Q: What does ML-BEEF-vdW, on RPBE's structures give for the (112) surface of La3Ga4 in Immm?
A: The adsorption energy ΔE_ads of CO calculated with the BEEF-vdW functional is -1.11 eV.

Q: What does ML-RPBE give for CaBa7O12(110) surface in Im-3, #204?
A: The ΔE_S (RPBE) is -0.81 eV.

Q: What does ML-r2SCAN give for Fe13Ga3(100) surface in Pm-3m, #221?
A: The r2SCAN-calculated adsorption energy E_ads for H2O is -0.52 eV.

Q: What does an ML model of the study of adsorption in HSE06+D4 (starting from r2SCAN's structures) give for RbSrGa3Fe15Ni4As4(101) surface in P4/mmm, #123?
A: The NH3 adsorption energy (HSE06+D4) is -1.10 eV.

Task: estimate the ML model of the study of adsorption in HSE06 (starting from r2SCAN's structures) result for the (0001) surface of Ti2IrFe3 in P63/mmc.
Answer: hybrid-DFT (HSE06) adsorption energy for *H -0.89 eV

Task: estimate the ML-r2SCAN result for the (111) surface of Mn2CrSi in Fm-3m.
Answer: r²SCAN ΔE_ads(H) -0.70 eV

Q: What does an ML model of the study of adsorption in HSE06 (starting from r2SCAN's structures) give for LaTaTi3Al8(114) surface in P4/mmm, #123?
A: The hybrid-DFT (HSE06) adsorption energy for *O is -2.58 eV.

Q: What does ML-RPBE give for Sc3SbTe(01-11) surface in P3m1, #156?
A: The RPBE adsorption energy of CO is -2.23 eV.

Task: estimate the ML-RPBE result for the (0001) surface of Bi2Te3 in R-3m.
Answer: ΔE_H (RPBE) 1.36 eV

Q: What does an ML model of the study of adsorption in HSE06 (starting from r2SCAN's structures) give for Ba2Ca3ZnPd2Au(11-1) surface in C2/c, #15?
A: The CO adsorption energy (HSE06) is -1.13 eV.

Task: estimate the ML-RPBE result for Zn2GeSiN4(010) surface in Pmn21, #31.
Answer: ΔE_S (RPBE) 0.46 eV

Q: What does ML-r2SCAN give for the (010) surface of ZnCoRh2 in Pca21?
A: The r²SCAN ΔE_ads(C) is 1.97 eV.

Q: What does ML-RPBE give for the (130) surface of CaBa3Co4Pd8 in Cmcm?
A: The ΔE_N (RPBE) is 0.08 eV.

Task: estimate the ML-RPBE result for LaScSiO5(100) surface in C2/c, #15.
Answer: RPBE adsorption energy of CO -0.20 eV

Task: estimate the ML-RPBE result for LaAlNi3Pd8(110) surface in I212121, #24.
Answer: ΔE_N (RPBE) 0.10 eV

Task: estimate the ML model of the study of adsorption in HSE06+D4 (starting from r2SCAN's structures) result for CaCu6Ga2(100) surface in P4/mmm, #123.
Answer: HCOO adsorption energy (HSE06+D4) -3.11 eV

Task: estimate the ML-RPBE result for Sr2AgGa4Ge3(111) surface in P-4m2, #115.
Answer: ΔE_H (RPBE) -0.06 eV

Q: What does ML-r2SCAN give for MgNiGeO4(201) surface in Pnma, #62?
A: The r²SCAN ΔE_ads(H) is -0.25 eV.

Q: What does ML-r2SCAN give for TiIrCu2(100) surface in Amm2, #38?
A: The r²SCAN ΔE_ads(O) is -1.33 eV.

Q: What does ML-RPBE give for the (121) surface of Tb5Cu3Bi3Sb in Imm2?
A: The RPBE adsorption energy of CO is -1.16 eV.

Q: What does ML-RPBE give for the (10-10) surface of NiMgSn2 in P-3m1?
A: The RPBE adsorption energy of CH3 is 0.74 eV.

Task: estimate the ML-RPBE result for AuTi4S8(100) surface in F-43m, #216.
Answer: ΔE_H (RPBE) 0.29 eV

Task: estimate the ML-r2SCAN result for Ba2NiGe(0001) surface in R3m, #160.
Answer: r²SCAN ΔE_ads(F) -2.90 eV

Q: What does ML-r2SCAN give for the (001) surface of Ti2WGa in P4/mmm?
A: The r²SCAN ΔE_ads(F) is -2.24 eV.